Machine-learning estimates, not calculations

Within ML-predicted HSE06, Lu on Hf's site next to N on O's site in HfO2 (space group Pca21) (remark: shallow levels aren't counted) is found to have an ε(1-/0) − Ev of 2.15 eV.